Rough figures, taken from calculations and perturbed at random

* monoclinic HfO₂, vacancy-Al pair (V_O–Al_Hf): approximate HSE binding energy (positive if they attract) (between neutral defects) 3.12 eV
* 4H-SiC, C-Al pair (Cᵢ–Al_Si): approximate HSE binding energy (positive if they attract) (Al_Si(-1) + C_i(+1) → Al_Si–C_i(0)) 1.56 eV
* wurtzite GaN in P63mc, Be on Ga's site next to Mn on Ga's site: approximate HSE binding energy (positive if they attract) (Fermi level at the conduction band's bottom) -0.73 eV